Machine-learning estimates, not calculations

2H-molybdenum disulphide (P6_3/mmc), beryllium interstitial defect paired with a gallium dopant on a molybdenum site | estimated HSE06 | E_bind (neutral defects, positive = bound): 3.52 eV
HfZrO4 (HZO) (Pc), beryllium interstitial defect paired with an yttrium dopant on a zirconium site, ordered alloy structure | surrogate HSE06 | E_bind ((Y_Zr-Be_i)^{+} from Y_Zr^{-} + Be_i^{2+}, positive = bound): 0.46 eV